Surrogate-model predictions

compound & space group & system & functional & result \\
\hline
2H-tungsten(IV) selenide & P6$_{3}$/mmc & Si–Sc defect pair ($\mathrm{Si_{W}}$–$\mathrm{Sc_{W}}$) & ML-predicted HSE06 & complex binding energy (isolated defects minus complex) for ($\mathrm{Sc_{W}}$–$\mathrm{Si_{W}}$)[−2] formed from $\mathrm{Sc_{W}}$[−1] + $\mathrm{Si_{W}}$[−1] 0.09 eV \\
4H-SiC & P63mc & Cl on C's site next to interstitial N & ML-predicted HSE06 & complex binding energy (isolated defects minus complex) for ($\mathrm{Cl_{C}}$–$\mathrm{N_{i}}$)[+1] formed from $\mathrm{Cl_{C}}$[+2] + $\mathrm{N_{i}}$[−1] 2.05 eV \\